Compound	Functional	Remark	Result
I4/mcm BaTe2(112) on R-3m NaErS2(10-14)	ML-r2SCAN+rVV10 with HSE06 band edges	4f levels left out	valence band step from NaErS$_2$ to BaTe$_2$ 1.8 eV
amorphous Al$_{0.97}$Mg$_{0.03}$O$_{1.48}$	ML-r2SCAN+rVV10	a learned potential made the glass	volumetric mass density 3.2 g/cm3